Every entry in this file is a machine-learned estimate of what the listed functional would return, not a calculated or measured result. Some random noise has been added.

In this work, the interfacial segregation energy for the P_Si substitutional defect at the interface between amorphous Y2O3 and SiGe (001) (remark: an idealized interface; a learned potential made the glass) at the estimated r²SCAN level is about -1.47 eV.
Checked the estimated r²SCAN dopant segregation energy (best interface site relative to the semiconductor interior, negative if the interface is preferred) for a single chlorine interstitial in the interfacial region of Ag/Ge (110) (remark: an idealized interface) and got -1.5 eV.
Here the interface segregation energy for substitutional tellurium on the Si site at the interface that SiGe (110) forms with Ba (bcc) (remark: an idealized interface) is given by estimated r²SCAN as -3.38 eV.
The short answer is that the estimated r²SCAN dopant segregation energy (positive if the dopant prefers the semiconductor interior to every interface site) for an extra palladium atom between lattice sites at the interface that Si (001) forms with amorphous Ga2O3 (remark: an idealized interface; a learned potential made the glass) is -1.1 eV.
Here the best-site segregation energy for an extra chromium atom between lattice sites located at the Ge (110)/CaSi boundary (remark: an idealized interface) is given by estimated r²SCAN as about -0.9 eV.
In this work, the segregation energy for the hydrogen interstitial at the plane of contact between NiGe (MnP type) and Si (001) (remark: an idealized interface) at the estimated r²SCAN level is -1.0 eV.
The segregation energy (energy change on moving the dopant from inside the semiconductor to its most stable interface site) obtained with estimated r²SCAN for magnesium occupying one Si site at the interface of Si (111) with an overlayer of Nb3Ge (remark: an idealized interface) is -3.58 eV.
For reference, the estimated r²SCAN interfacial dopant segregation energy for a single magnesium atom replacing Si sitting between the Nb3Sn film and the Si (110) surface (remark: an idealized interface) is about -2.8 eV.
Using estimated r²SCAN, we find that the interfacial segregation energy (energy at the preferred interface site, taking the semiconductor interior as zero) for interstitial lithium at the SiGe (001) face beneath a layer of HfC (remark: an idealized interface) is -0.9 eV.
When interstitial aluminum at the junction of Cr and Si (001) (remark: an idealized interface) is treated with estimated r²SCAN, the solute segregation energy (energy with the dopant at its preferred interface site less that with it in the semiconductor) is about -2.74 eV.
In this work, the dopant segregation energy for an interstitial vanadium atom at the boundary between SiGe (001) and a film of LaSi2 (remark: an idealized interface) at the estimated r²SCAN level is -1.3 eV.
[estimated r²SCAN] The interface segregation energy (referenced to the dopant inside the semiconductor, negative if the best interface site attracts it) for a single carbon atom replacing Ge placed at the Ta2Ni-on-Ge (001) interface (remark: an idealized interface) is -2.3 eV.
